crystal & symmetry & case & method & remark & result \\
\hline
87.8SnO2-5.8Al2O3-6.3ZnO glass (mol%) & - & - & ML-r2SCAN+rVV10 & a learned potential made the glass & density 6.29 g/cm³ \\
Fe3Zn(2 1 0) slab & Pm-3n & - & ML-r2SCAN meta-GGA & - & surface energy 2.09 J/m2 \\
Fm-3m AcH2(110) on I-42d AgAlTe2(110) & - & - & ML-r2SCAN+rVV10 & this method failed a lab check & work of separation 1.37 J/m² \\
W(110) deposited on SrMoO4(112) & - & - & ML-r2SCAN+rVV10 & this method failed a lab check & work of separation 1.35 J/m² \\
SrGe2O5 & Cmce & V_Ge center, Δμ at the growth limit of lowest defect ΔHf & ML-r2SCAN with HSE06 band edges & further charges may be stable & formation energy with Fermi level in mid gap 4.96 eV \\
Tl3Mn2Br2F5 & I4/mmm & - & ML-r2SCAN+U+rVV10 & - & hole mass 2.93 m_e \\
SbO(AsO4) & P4/mmm & - & ML-r2SCAN+rVV10 & - & static dielectric constant 8.3 \\
ZnB2GeN4 & I-4 & (110) surface & ML-r2SCAN meta-GGA & - & adsorption energy of CO by r2SCAN -1.26 eV \\
ScSF(2 2 1) slab & P213 & - & ML-r2SCAN+rVV10 & - & surface energy 0.86 J/m2 \\
Rh(001) on MgF2(100) (rutile structure) & - & - & ML-r2SCAN+rVV10 & this method failed a lab check & work of separation 0.51 J/m² \\
Mg3Be5Si6Ge6As16 & C2/m & - & ML-GW (G0W0 from r2SCAN) & - & estimated band gap 1.14 eV \\
LaxBi1−xScO3 (x = 0.5)/BiInxY1−xO3 (x = 0.5) heterojunction grown on Sr0.5Pb0.5ZrO3(001) & - & - & an ML model of a dielectric-dependent hybrid + spin-orbit coupling & this method failed a lab check & electron barrier from the first layer into the second 0.11 eV \\
Mn3OB(0001) slab & R-3 & - & ML-r2SCAN meta-GGA & - & adsorption energy of F by r2SCAN -1.47 eV \\
Bi2GeSe5(1 0 1) slab & Pnma & - & ML-r2SCAN+rVV10 & - & ionization energy 5.36 eV \\
Sr4Ru2O9 & P321 & neutral O vacancy, O-rich & ML-r2SCAN meta-GGA & - & formation energy 3.59 eV \\
Fe4Al2GeSi2 & P4/nmm & - & ML-r2SCAN meta-GGA & - & estimated band gap 0.00 eV \\
InDyP2 & P-4m2 & - & ML-HSEsol & 4f levels left out & estimated band gap 1.27 eV \\
rubidium metatitanate (Rb2TiO3) & Pnma & - & ML-r2SCAN meta-GGA & - & electronic permittivity by r2SCAN 3.04 \\
VTc4Si3(1 1 0) slab & I4/mcm & - & ML-r2SCAN meta-GGA & - & work function 4.87 eV \\
Pm2Ga4NiPt3N & P-3m1 & - & ML-r2SCAN meta-GGA & - & plasma frequency 4.40 eV \\
film of amorphous Al0.8Ge0.2O1.6 on GaN & - & - & ML-r2SCAN with hybrid band edges & a learned potential made the glass; this method failed a lab check & electron barrier 2.17 eV \\
Rh(100) [Fm-3m] on top of YSF(0001) [P63/mmc], lattice match 2 & - & - & ML-r2SCAN+rVV10 with HSE06 band edges & this method failed a lab check & electron barrier 1.56 eV \\
iron (Fe) & Im-3m & dilute Mo solute & ML-r2SCAN meta-GGA & - & heat of solution from its element 0.40 eV \\
Te3SeO8(001) [P-1]/NaErS2(10-11) [R-3m] heterointerface, lattice match 2 & - & - & ML-r2SCAN+rVV10 with HSE06 band edges & 4f levels left out & valence offset (film less substrate) -1.38 eV \\